These notes report only estimates from a machine-learned model of what the named methods would give, not calculations or measurements. Some random noise has been added.

Method: ML-estimated r2SCAN; property: segregation energy (minimum dopant energy over interface sites minus its energy within the semiconductor); structure: an interface between amorphous Sn0.6Zn0.4O1.6 and Si(001) containing Bi at a site normally held by Si (remark: an idealized interface; a learned potential made the glass); value: about -1.2 eV.
Turning to a defect pair in SiGe with substitutional Bi on the Si site next to the Zr interstitial, the ML-estimated HSE06 pair stabilization energy (energy saved by combining two neutral defects into a neutral complex) amounts to 0.0 eV.
The ML-estimated r2SCAN+rVV10 data give the relaxed work of separation (impurity left on the energetically preferred surface) for α-MoB-type MoB(112) coated with TiN(001), with 10.4 F atoms per square nanometre at the boundary (remark: this method has passed no lab check, and failed one on pairs that react) as 1.19 J/m2.
Property: sequential binding energy (energy with which the preformed neutral cluster holds one further neutral interstitial); system: the Co interstitial bound to a dopant-vacancy complex of composition Sn2V in Si (Fd-3m); ML-estimated HSE06 value: about 2.2 eV.
The short answer is that the ML-estimated HSE06 defect-pair binding energy (all species neutral, positive for attraction) for a complex of one Re atom in place of a host Ge atom and the Y-on-Si substitution at nearest-neighbour separation in SiGe is 1.70 eV.
What does ML-estimated HSE06 give for the binding energy (separated minus paired, all defects neutral) of Te substituting for S next to one Be atom in place of a host Mo atom in MoS2 (P63/mmc)? 0.6 eV.
When one Zn atom in place of a host Ge atom where amorphous Tm0.9Zn0.1O1.45 meets Ge(001) (remark: an idealized interface; a learned potential made the glass) is treated with ML-estimated r2SCAN, the interfacial segregation energy (energy at the preferred interface site, taking the semiconductor interior as zero) is 0.58 eV.
The ML-estimated HSE06 pair stabilization energy (energy saved by combining two neutral defects into a neutral complex) for a pair of adjacent defects in orthorhombic Si2N2O comprising the Se-on-O substitution and the Na-on-N substitution is 0.8 eV.
Method: ML-estimated r2SCAN; property: work of separation after relaxation; structure: a film of NiAl(110) on ζ-Fe2N-type Mo2C(111) with 1/3 ML of F at the interface (remark: not checked against measurements); value: 0.7 J/m².
For interstitial Mo with S at an interstitial site as its nearest neighbour in BeO (remark: all defects neutral), the defect-pair binding energy expected from ML-estimated HSE06 is about 4.5 eV.
Applied to the Fe_i defect trapped by the vacancy-centred Se3V cluster in germanium, ML-estimated HSE06 gives the incremental binding energy (separate cluster and interstitial minus the combined complex, all neutral) as 2.2 eV.
What does ML-estimated HSE06 give for the pair stabilization energy (energy saved by combining two neutral defects into a neutral complex) of the nearest-neighbour pair of substitutional Cr on the Al site and the La vacancy in rhombohedral LaAlO3? 0.9 eV.
In the ML-estimated r2SCAN description of the Gd5Si3/Si(111) interface with interstitial Fe (remark: an idealized interface), the segregation energy (energy change on moving the dopant from inside the semiconductor to its most stable interface site) is -2.1 eV.
System: monolayer MoTe2 with Sr substituting for Te sitting right next to Fe occupying one Te site; functional: ML-estimated HSE06; association energy (energy released on pairing, with all species neutral): about 1.0 eV.
For one Pt atom in an interstitial position in the first coordination shell of one Pt atom in an interstitial position in Si3N4 (P63/m), ML-estimated HSE06 gives the association energy (energy released on pairing, with all species neutral) as about 1.4 eV.
The relaxed interfacial work of separation that ML-estimated r2SCAN assigns to Ni(001) bonded to RuO2(100) (rutile structure) with 9.0 atoms/nm² of C in between (remark: not checked against measurements) is about 1.18 J/m².
Turning to the Cr(110)/Ta-ended tungsten carbide-type TaN(0001) interface after the addition of 10.1 atoms of O per square nanometre (remark: this method has passed no lab check, and failed one on pairs that react), the ML-estimated r2SCAN+rVV10 interfacial work of separation amounts to about 1.7 J/m2.
